Surrogate-model predictions

zincblende GaAs (F$\bar{4}$3m, #216), Zn$_\text{Ga}$–Co$_\text{i}$ center by surrogate HSE06 hybrid DFT -> binding energy (positive if they attract) (between neutral defects) 1.8 eV
HfO$_{2}$ (Pca2$_{1}$, #29), Lu$_\text{Hf}$–Sr$_\text{Hf}$ center by ML-predicted HSE06 hybrid DFT -> binding energy (positive if they attract) (Fermi level at mid-gap) -0.3 eV